* single-layer α-In2Se3 (tetrahedral In down)/Ti2CCl2: ML-r2SCAN+rVV10 work of adhesion W_adh for rigid separation 0.2 J/m²
* single-layer GaS/Re(10-10): ML-r2SCAN+rVV10 work of adhesion W_adh for rigid separation 1.7 J/m²
* single-layer ZrNCl/Bi(01-12): ML-r2SCAN+rVV10 work of adhesion W_adh for rigid separation 0.3 J/m²
* monolayer ZrS2 on NbC(100): ML-r2SCAN+rVV10 work of adhesion W_adh for rigid separation 1.1 J/m²
* single-layer ZrNCl/AuIn2(111): ML-r2SCAN+rVV10 work of adhesion W_adh for rigid separation 0.3 J/m²
* single-layer HfS2/Ag(110): ML-r2SCAN+rVV10 work of adhesion W_adh for rigid separation 0.8 J/m²
* single-layer InSe/RhTe2: ML-r2SCAN+rVV10 work of adhesion W_adh for rigid separation 0.3 J/m²
* monolayer WS2 on Zr(0001): ML-r2SCAN+rVV10 work of adhesion W_adh for rigid separation 2.5 J/m²
* monolayer SnS on Ir(110): ML-r2SCAN+rVV10 work of adhesion W_adh for rigid separation 3.6 J/m²
* single-layer SnSe2/Cu(100): ML-r2SCAN+rVV10 work of adhesion W_adh for rigid separation 3.1 J/m²
* monolayer GaS on Al(100): ML-r2SCAN+rVV10 work of adhesion W_adh for rigid separation 0.3 J/m²
* monolayer α-In2Se3 (tetrahedral In down) on Ca2N: ML-r2SCAN+rVV10 work of adhesion W_adh for rigid separation 3.1 J/m²
* single-layer WSSe (S side down)/Os(10-10): ML-r2SCAN+rVV10 work of adhesion W_adh for rigid separation 1.6 J/m²
* single-layer α-In2Se3 (tetrahedral In down)/HfTe2: ML-r2SCAN+rVV10 work of adhesion W_adh for rigid separation 0.3 J/m²
* single-layer PtS2/Ni(111): ML-r2SCAN+rVV10 work of adhesion W_adh for rigid separation 1.8 J/m²
* monolayer SnO on TiC(100): ML-r2SCAN+rVV10 work of adhesion W_adh for rigid separation 0.8 J/m²
* single-layer α-In2Se3 (tetrahedral In down)/Y(10-10): ML-r2SCAN+rVV10 work of adhesion W_adh for rigid separation 6.2 J/m²
* single-layer MoSSe (S side down)/Ru(10-10): ML-r2SCAN+rVV10 work of adhesion W_adh for rigid separation 1.8 J/m²
* monolayer TiS3 on RuAl(110): ML-r2SCAN+rVV10 work of adhesion W_adh for rigid separation 3.2 J/m²
* single-layer PtSe2/Au(111): ML-r2SCAN+rVV10 work of adhesion W_adh for rigid separation 0.8 J/m²
* single-layer arsenene/Ir(100): ML-r2SCAN+rVV10 work of adhesion W_adh for rigid separation 2.5 J/m²
* monolayer PdSe2 on Pb(111): ML-r2SCAN+rVV10 work of adhesion W_adh for rigid separation 0.5 J/m²
* single-layer PtSe2/CoSi2(110): ML-r2SCAN+rVV10 work of adhesion W_adh for rigid separation 1.0 J/m²
* single-layer TiS3/1T-TaSe2: ML-r2SCAN+rVV10 work of adhesion W_adh for rigid separation 0.3 J/m²